Predictions of a model fitted to DFT for possibly hypothetical materials (not simulated directly).

ML-HSE06 run on Fe1 Mn1 O6 Zn1 [P-31c] finished: estimated E_gap = 0.44 eV
ML-HSE06 run on Br1 I1 Se2 Zr1 [P-1] finished: estimated E_gap = 1.91 eV